Machine-learning estimates for real and hypothetical materials (not calculations).

We ran ML-r²SCAN+D3 on amorphous Ga13As13Te74 (remark: a learned potential made the glass) and found that its formation energy per atom (ΔE<sub>f</sub>) is -0.01 eV/atom. When a MoIr<sub>3</sub> contact on aluminum nitride (10-10) is calculated with ML-r²SCAN with HSE06 band edges (remark: this method failed a lab check), the n-type Schottky barrier height is 3.06 eV. We ran ML-r²SCAN with HSE06 band edges on a Fe-on-Ge substitution (FeGe) in cubic Ge<sub>3</sub>N<sub>4</sub> in Fd-3m (remark: further charges may be stable) and found that its E(-/0) - E<sub>VBM</sub> is 1.53 eV. When antifluorite Na<sub>2</sub>Te (331) (from the bulk band edges) is calculated with ML-r²SCAN+rVV10, the valence band maximum below the vacuum level is 4.82 eV. When a dilute Cu solute in Ag in Fm-3m is calculated with ML-r2SCAN, the solution energy referenced to the solute's elemental chemical potential is 0.42 eV. When orthorhombic RbLiMg<sub>2</sub>O<sub>3</sub> in Ama2 is calculated with ML-r2SCAN, the shear modulus μ is 41.6 GPa. We ran ML-r²SCAN with HSE06's shift on a-Al<sub>0.19</sub>As<sub>0.4</sub>Se<sub>0.41</sub> (remark: a learned potential made the glass; this method failed a lab check) and found that its estimated Tauc bandgap E<sub>g</sub> is 1.57 eV. We ran ML-r²SCAN with HSE06 band edges on a Mo<sub>3</sub>Ga contact on germanium (100) (remark: this method failed a lab check) and found that its n-type Schottky barrier height is 0.57 eV. We ran an ML model of a learned potential on amorphous Mg40Si31Al29 oxide and found that its mass density is 2.70 g/cm³. We ran ML-r2SCAN on a Zr<sub>5</sub>Si<sub>3</sub> contact on AlGaN<sub>2</sub> (000-1) and found that its interface energy E<sub>int</sub> is 0.39 J/m². When an isolated Cr impurity in hexagonal Nb in P6/mmm is calculated with ML-r2SCAN, the solution energy referenced to the solute's elemental chemical potential is 0.49 eV. When LiAgGeO3 in C2/m is calculated with ML-HSE06 (remark: without LO-TO splitting), the highest phonon wavenumber at q = 0 (without LO–TO splitting) is 740 cm^-1. When tetragonal Na<sub>2</sub>BeSnSe<sub>4</sub> in I-42m is calculated with ML-r²SCAN+rVV10, the bulk modulus K is 34.4 GPa. We ran ML-r²SCAN+rVV10 with HSE06 band edges on orthorhombic Ba<sub>5</sub>Sb<sub>4</sub> (100) with a tetragonal copper aluminum ditelluride (001) overlayer and found that its VBO (CuAlTe<sub>2</sub> relative to Ba<sub>5</sub>Sb<sub>4</sub>) is -0.27 eV. When tetragonal Be<sub>7</sub>Al<sub>2</sub>Cu<sub>14</sub>Si<sub>7</sub>Se<sub>33</sub> in I-4 is calculated with ML-r2SCAN, the ε<sub>s</sub> is 9.7. When monoclinic KSn(As<sub>2</sub>O<sub>4</sub>)F (110) in C2/c (from the bulk band edges) is calculated with ML-HSE06, the valence band maximum below the vacuum level is 5.56 eV. When an isolated Al impurity in hexagonal Sn in P6<sub>3</sub>/mmc is calculated with ML-r2SCAN, the solution energy referenced to the solute's elemental chemical potential is 0.47 eV. When orthorhombic dicalcium aluminate (010) with a hexagonal SrAs (10-10) overlayer is calculated with ML-r²SCAN+rVV10 with HSE06 band edges, the VBO (SrAs relative to Ca<sub>2</sub>Al<sub>2</sub>O<sub>5</sub>) is 3.09 eV. When monoclinic Th<sub>6</sub>Sc<sub>2</sub>Zn<sub>5</sub> in P2/m is calculated with ML-r2SCAN, the electron-phonon resistivity at 300 K is 112 micro-ohm cm. When tetragonal CsCu<sub>2</sub>AsO<sub>4</sub> (100) in I-42d (from the bulk band edges) is calculated with ML-HSE06, the valence band maximum below the vacuum level is 5.59 eV. When tetragonal FeNi<sub>4</sub>Pt<sub>4</sub> (001) in I4/mmm is calculated with ML-r2SCAN, the surface energy per unit area is 2.11 J/m². We ran ML-RPBE on trigonal Zr<sub>2</sub>Ta<sub>3</sub>C<sub>3</sub>N (20-21) in P3m1 and found that its ΔE_O (RPBE) is -2.28 eV. When trigonal Ti<sub>2</sub>Os<sub>3</sub>As in P-3m1 is calculated with ML-r2SCAN, the formation energy from the elements is -0.39 eV/atom. We ran ML-r²SCAN+rVV10 on orthorhombic Na<sub>2</sub>CaMgBi<sub>2</sub> in Pmc2<sub>1</sub> (at T = 300 K) and found that its κ<sub>lat</sub> without phonon-isotope scattering is 1.03 W/m·K.